According to ML-r2SCAN with HSE06 band edges, a film of AuGa2 on BAs (001) (remark: this method failed a lab check) has an n-type SBH of 1.34 eV.